Properties predicted by machine learning for materials that may not exist (not simulated directly):

Q: What does an ML model of a dielectric-dependent hybrid + spin-orbit coupling give for LaScO3/Sr0.5Pb0.5SnO3 on NdScO3(001) (remark: this method failed a lab check)?
A: The hole barrier from the first layer into the second is -0.48 eV.

Task: estimate the ML-r2SCAN+rVV10 result for the point defect V<sub>Se</sub>[0] in Se (selenium) (P3<sub>1</sub>21, no. 152) (Se-rich).
Answer: formation energy 1.08 eV

Q: What does ML-r2SCAN give for TaCo4Be3 (Pmm2)?
A: The predicted band gap is 0.00 eV.

Task: estimate the ML-r2SCAN+rVV10 with HSE06 band edges result for a MgSb<sub>2</sub>O<sub>6</sub>(001)/La<sub>2</sub>O<sub>2</sub>Se(0001) heterostructure.
Answer: valence offset (film less substrate) -1.88 eV

Task: estimate the ML-DD-RSH-CAM result for substitutional vanadium on the Ti site in TiS<sub>2</sub> (titanium disulfide) (R-3m, no. 166) (remark: further charges may be stable).
Answer: transition level above valence band (0/-1) 0.31 eV

Q: What does ML-HSE06 give for Ra2PrInTe5 (Cmc21)?
A: The electronic permittivity is 7.20.

Q: What does ML-r2SCAN+U+rVV10 give for RbTlCuCl<sub>2</sub>F<sub>2</sub> (P-1, no. 2)?
A: The mean electron effective mass is 15.8 m_e.

Q: What does ML-r2SCAN+rVV10 give for Cs2CrSe3 (C2/m)?
A: The predicted band gap is 0.45 eV.

Q: What does ML-r2SCAN+rVV10 with HSE06 band edges give for Ir(100)/Ba<sub>3</sub>GeO(010) (remark: this method failed a lab check)?
A: The electron barrier is 0.89 eV.

Q: What does ML-r2SCAN give for the interchange of one Pt atom and one Ti atom in TiPt (P4/nmm, no. 129) (charge: 0)?
A: The energy to exchange two nearby atoms is 2.24 eV.

Task: estimate the ML-r2SCAN+rVV10 result for the interchange of one Sn atom and one Zn atom in RbZnSn<sub>2</sub> (I4/mmm, no. 139) (charge: 0).
Answer: energy to exchange two nearby atoms 0.54 eV

Task: estimate the ML-r2SCAN+rVV10 result for a Si<sub>3</sub>Ge(112) [diamond structure (110)]/ScN(100) stack (remark: this method failed a lab check).
Answer: work of separation 1.37 J/m²

Q: What does ML-r2SCAN+rVV10 with HSE06 band edges give for Ta(110)/In<sub>2</sub>Ge<sub>2</sub>O<sub>7</sub>(010) (remark: this method failed a lab check)?
A: The electron barrier is -0.12 eV.

Task: estimate the ML-r2SCAN+rVV10 with HSE06 band edges result for a CuRhO<sub>2</sub>(10-14)/Cu<sub>3</sub>NbSe<sub>4</sub>(110) heterostructure.
Answer: valence offset (film less substrate) -0.12 eV

Task: estimate the ML-HSE06 result for MgB7 (Amm2).
Answer: predicted band gap 1.45 eV

Task: estimate the ML-r2SCAN result for PdSn3 on O-terminated diamond(110).
Answer: interface energy 0.94 J/m²

Q: What does ML-r2SCAN+rVV10 give for Tl<sub>2</sub>YInCl<sub>6</sub> (R3, no. 146)?
A: The mean electron effective mass is 1.19 m_e.

Q: What does ML-r2SCAN give for TaIn<sub>3</sub>Te<sub>4</sub>Se<sub>3</sub> (P2/m, no. 10)?
A: The shear modulus is 10.1 GPa.

Q: What does ML-r2SCAN+rVV10 give for the CsNd<sub>2</sub>KSe<sub>4</sub> (023) surface (Cmcm, no. 63) (remark: 4f levels left out)?
A: The ionization energy is 4.48 eV.

Q: What does ML-HSE06 with spin-orbit coupling where it matters, averaged at 300 K, over all directions give for SrGaSiAgSnP<sub>12</sub> (I-4, no. 82)?
A: The mean hole mass in HSE06 is 0.75 mₑ.

Q: What does ML-r2SCAN+rVV10 give for monolayer h-BN on RhTe2?
A: The unrelaxed work of separation is 0.25 J/m².

Q: What does ML-r2SCAN give for the (201) surface of TmScO3 (P4/mbm)?
A: The surface energy is 1.08 J/m2.

Q: What does ML-r2SCAN+rVV10 give for Im-3m Nb(111) on Fd-3m TiW(110) [bcc (110)] (remark: this method failed a lab check)?
A: The work of separation is 4.27 J/m².

Q: What does ML-HSE06 + spin-orbit coupling give for Hg0.375Cd0.625S0.5625Te0.4375/In0.375Al0.25Ga0.375P0.75Sb0.25 on InP(001) (remark: this method failed a lab check)?
A: The hole barrier from the first layer into the second is -0.14 eV.

Task: estimate the ML-r2SCAN result for the (001) surface of SrMg5Au2 (Immm).
Answer: adsorption energy of CO by r2SCAN -0.73 eV

Task: estimate the ML-r2SCAN result for Ag3Sr on amorphous Al2O3 with 2 O/nm² between them (remark: a learned potential made the glass; this method failed a lab check).
Answer: effective work function 3.70 eV

Task: estimate the ML-r2SCAN+rVV10 with HSE06 band edges result for the point defect Ni<sub>In</sub> in AgInSiTe<sub>4</sub> (I-4, no. 82) (remark: further charges may be stable).
Answer: transition level above valence band (0/-1) 0.40 eV

Q: What does ML-r2SCAN give for the (0001) surface of Zr3Si (P63/mmc)?
A: The work function is 4.07 eV.

Q: What does ML-r2SCAN+U give for Ba<sub>2</sub>Mn<sub>2</sub>O<sub>7</sub> (P-1, no. 2)?
A: The hole mass is 11.0 m_e.

Q: What does ML-HSE06 give for Mg<sub>2</sub>ScTaN<sub>4</sub> (P2/m, no. 10)?
A: The electronic permittivity is 7.34.

Task: estimate the ML-HSE06 result for the (10-10) surface of CsTiBO4 (P63mc) (from the bulk band edges).
Answer: ionization energy 7.07 eV

Task: estimate the ML-r2SCAN result for Ge5PSeS5 (Pbca).
Answer: static dielectric constant 10.1